Approximate values from a learned model for known or invented materials

compound; theory; remark; tensile modulus [GPa]
non-crystalline (Sc₂O₃)₀.₄₁₈(TiO₂)₀.₅₈₂; ML-r2SCAN+rVV10; a learned potential made the glass; 133